Estimated by a model fitted to DFT

With estimated HSE06 hybrid DFT, we obtain for a Mn substitutional on Ge complexed with a Zn substitutional on Ge in α-quartz GeO₂ [#152] (remark: shallow levels aren't counted) a (+1/0) donor level below the conduction band of 4.08 eV.
Calculations on a Li substitutional on Si complexed with a Co interstitial defect in sinoite (Si₂N₂O) with surrogate HSE06 hybrid DFT yield a pair binding energy for Li_Si⁻² + Coᵢ⁺¹ ⇌ (Li_Si–Coᵢ)⁻¹ (positive = bound) of 3.05 eV.
Calculations on a Ga-site vacancy complexed with a Li interstitial defect in monoclinic Ga₂O₃ with ML-predicted HSE06 hybrid DFT yield a pair binding energy for EF at the CBM (positive = bound) of 2.84 eV.
Calculations on vanadium migration by the interstitial mechanism in BeO [P63mc] (wurtzite, charge +3) with estimated HSE06 hybrid DFT yield a migration barrier of 2.01 eV.
With surrogate HSE06 hybrid DFT, we obtain for a Sc substitutional on Y complexed with an O-site vacancy in bixbyite Y₂O₃ a pair binding energy for Sc_Y⁻¹ + V_O⁻¹ ⇌ (Sc_Y–V_O)⁻² (positive = bound) of 0.09 eV.
With surrogate HSE06 hybrid DFT, we obtain for a Zn substitutional on Ce complexed with a Na interstitial defect in ceria (CeO₂) (remark: shallow levels aren't counted) a (+2/+1) double donor level below the conduction band of 3.08 eV.
With estimated HSE06 hybrid DFT, we obtain for Mg on Sn's site next to Sr on Sn's site in rutile SnO2 [P42/mnm] a pair binding energy for Mg_Sn⁰ + Sr_Sn⁰ ⇌ (Mg_Sn–Sr_Sn)⁰ (positive = bound) of 1.97 eV.
With estimated r2SCAN meta-GGA, we obtain for Al-vacancy-assisted migration of Al-site Re in corundum Al₂O₃ (singly positive) a migration barrier of 3.12 eV.
With ML-estimated HSE06 hybrid DFT, we obtain for a N substitutional on O complexed with a Sr substitutional on Si in α-quartz SiO₂ [#154] a pair binding energy for EF at the CBM (positive = bound) of -1.85 eV.
Calculations on an As substitutional complexed with a Li interstitial defect in C [#227] with estimated HSE06 hybrid DFT yield a pair binding energy for EF at midgap (positive = bound) of -0.92 eV.
Calculations on a N substitutional on As complexed with a F interstitial defect in cubic GaAs with ML-predicted HSE06 hybrid DFT (remark: shallow levels aren't counted) yield a (+1/-1) transition level above the valence band of 0.32 eV.
With surrogate r2SCAN meta-GGA, we obtain for diffusion of interstitial Ti in 3C-SiC (doubly positive) a migration barrier of 2.54 eV.
With estimated HSE06 hybrid DFT, we obtain for a La substitutional on Hf complexed with a Mg substitutional on Zr in ordered Hf₀.₅Zr₀.₅O₂ [#7] (alloy with ordered site occupancy) a pair binding energy for Fermi level at the host's own trapped hole's level (positive = bound) of 0.95 eV.
Calculations on a K substitutional on Hf complexed with a N substitutional on O in baddeleyite-type HfO₂ with ML-estimated HSE06 hybrid DFT yield a pair binding energy for Fermi level at the host's own trapped hole's level (positive = bound) of 1.74 eV.
Calculations on diffusion of interstitial He in fcc Rh with ML-predicted r2SCAN meta-GGA yield a migration barrier of 0.42 eV.
With surrogate HSE06 hybrid DFT, we obtain for a Ga substitutional on Mo complexed with a Zr substitutional on Mo in 2H-MoS₂ a pair binding energy for Ga_Mo⁰ + Zr_Mo⁻² + h⁺ ⇌ (Ga_Mo–Zr_Mo)⁻¹ (positive = bound) of 0.58 eV.
Calculations on Lu on Al's site next to interstitial Co in wurtzite AlN [P63mc] with ML-predicted HSE06 hybrid DFT (remark: shallow levels aren't counted) yield a (+2/+1) double donor level above the valence band of 1.64 eV.
Calculations on a F substitutional on N complexed with a F interstitial defect in BN [#216] with surrogate HSE06 hybrid DFT yield a pair binding energy for F_N⁺² + Fᵢ⁻¹ ⇌ (F_N–Fᵢ)⁺¹ (positive = bound) of 4.22 eV.
With ML-HSE06 hybrid DFT, we obtain for a Ge substitutional on Ga complexed with an Y substitutional on In in CuAu-type In₀.₅Ga₀.₅As (alloy with ordered site occupancy) a pair binding energy for EF at midgap (positive = bound) of -0.01 eV.
Calculations on Ti-vacancy-assisted migration of Ti-site Y in anatase TiO₂ (net charge -5) with ML-HSE06 hybrid DFT yield a migration barrier of 2.35 eV.
Calculations on Zr migration by the vacancy mechanism in ZnTe [F-43m] (zinc-blende, on Zn's site, paired with a vacancy of Zn, charge -2) with ML-predicted r2SCAN meta-GGA yield a migration barrier of 1.56 eV.
Calculations on Ge on Si's site next to a vacancy of Si in diamond cubic Si [Fd-3m] with ML-HSE06 hybrid DFT (remark: shallow levels aren't counted) yield a (+1/0) donor level above the valence band of 0.21 eV.
With estimated HSE06 hybrid DFT, we obtain for Mg-vacancy-assisted migration of Mg-site Sr in rocksalt MgO (doubly negative) a migration barrier of 2.53 eV.
With ML-estimated HSE06 hybrid DFT, we obtain for a B substitutional on Zn complexed with a C substitutional on Zn in zincite (ZnO) a pair binding energy for B_Zn⁺¹ + C_Zn⁺² ⇌ (B_Zn–C_Zn)⁺³ (positive = bound) of -0.02 eV.